Estimates, from a fitted model

compound | ML-estimated band gap [electronvolts]
Te0.94Se0.06 = 0.38
Bi2S15Y8 = 1.7
BiZn2O2(AsO4) = 3.0
Cu2GeSe2.9S0.1 (space group Imm2) = 0.9
Cs4BiTe7P3 = 0.79
BaAg2Se4S (space group P3_221) = 1.6
Y2EuTe4 = 1.2
K0.98Tl0.02Br = 6.7
TaSbOs = 1.4
RbEr2Ag3Se4.8S0.2 = 1.8
Cd2Rh2O7 = 0.53
LiTa3(SO6)2 = 4.1
NaHoSe1.23Te0.77 = 2.4
La1.5Er0.5MoO6 = 3.4
EuBi4S7 = 0.9
Ba2MgGe0.74Ru1.26O7 = 1.4
BeSiAs2 = 1.7
Rb0.97Li0.03MnBr3 = 4.2
Mn2SiAg2Te3S2 = 1.6
K3Yb9SiNF31 = 4.7
Ga0.92In0.08As0.113Sb0.887 (space group F-43m) = 0.62
Sr9Si3N2 = 0.60
Cs2MgP2O7 = 7.2
Mn0.26Zn0.74SiN2 (space group Pna2_1) = 4.0